# Neural-network predictions for possibly hypothetical materials (not simulated directly)

Crystal  Theory  Remark  per-atom formation energy [eV/atom]
amorphous B48C18H30O4 at 2.292 g/cm³  ML-r²SCAN+rVV10  a learned potential made the glass  0.07
amorphous Sb17Lu4S63Se16  ML-r²SCAN+rVV10  a learned potential made the glass  -0.11
a-Ge53Te20Se14S13  ML-r²SCAN+rVV10  a learned potential made the glass  -0.02
a-Li66H34 (2.229 g/cc)  ML-r²SCAN+rVV10  a learned potential made the glass  -0.25
a-Se51Te34Ge15  ML-r²SCAN+rVV10  a learned potential made the glass  -0.03
amorphous Ti61B22Hf17 alloy  ML-r2SCAN meta-GGA  a learned potential made the glass  -0.15
amorphous P56N44 at 2.342 g/cm³  ML-r²SCAN+rVV10  a learned potential made the glass  -0.41
amorphous Sn49Zn45Hf6 oxide  ML-r²SCAN+rVV10  a learned potential made the glass  -1.83
amorphous As54In46 oxide  ML-r²SCAN+rVV10  a learned potential made the glass  -1.73
a-In2O3-WO3-SnO2 (molar ratio 53.8:24.6:21.5)  ML-r²SCAN+rVV10  a learned potential made the glass  -1.88
amorphous Sb31Ge11S58  ML-r²SCAN+rVV10  a learned potential made the glass  -0.21
amorphous Si73Bi18Fe9 oxide  ML-r²SCAN+rVV10  a learned potential made the glass  -2.67
a-Te49Ga24Se17Hf10  ML-r²SCAN+rVV10  a learned potential made the glass  -0.42
amorphous Ta62Zr30Ba8 oxide  ML-r²SCAN+rVV10  a learned potential made the glass  -3.26
a-SiO2-TiO2-Al2O3 (molar ratio 88.7:8.2:3.1)  ML-r²SCAN+rVV10  a learned potential made the glass  -3.00
amorphous P37H63 at 1.720 g/cm³  ML-r²SCAN+rVV10  a learned potential made the glass  0.00
amorphous Hf52Si48 oxynitride with 22% N  ML-r²SCAN+rVV10  a learned potential made the glass  -2.86
amorphous Ti34Se66  ML-r²SCAN+rVV10  a learned potential made the glass  -1.11
amorphous Mn52Y29Ti19  ML-r2SCAN meta-GGA  a learned potential made the glass  0.17
a-Si0.88B0.12O1.12N0.55  ML-r²SCAN+rVV10  a learned potential made the glass  -2.19
amorphous Si51H18N19B12 at 2.081 g/cm³  ML-r²SCAN+rVV10  a learned potential made the glass  -0.18
a-Al2O3-TeO2-SnO2 (molar ratio 38.9:38.9:22.2)  ML-r²SCAN+rVV10  a learned potential made the glass  -2.34
a-Si75Zr16Hf9  ML-r2SCAN meta-GGA  a learned potential made the glass  -0.12
amorphous Fe80B9Nb11  ML-r2SCAN meta-GGA  a learned potential made the glass  0.11
amorphous Si78Ni12Nb10 oxynitride with 32% N  ML-r²SCAN+rVV10  a learned potential made the glass  -2.17
a-Se68Te18Ge14  ML-r²SCAN+rVV10  a learned potential made the glass  -0.03
amorphous Ag61Nb22Y17 oxynitride with 30% N  ML-r²SCAN+rVV10  a learned potential made the glass  -1.56
amorphous Si51P28Ti14B7 oxide  ML-r²SCAN+rVV10  a learned potential made the glass  -2.78
a-SnO2-MgO-Al2O3 (molar ratio 55.1:36.8:8.1)  ML-r²SCAN+rVV10  a learned potential made the glass  -2.29
a-SiO2-ZnO-Al2O3-GeO2 (molar ratio 40.2:33.7:8.7:17.4)  ML-r²SCAN+rVV10  a learned potential made the glass  -2.43
a-La2O3-WO3-Nb2O5 (molar ratio 29.9:50.7:19.4)  ML-r²SCAN+rVV10  a learned potential made the glass  -2.99
a-As51Se42In7  ML-r²SCAN+rVV10  a learned potential made the glass  -0.07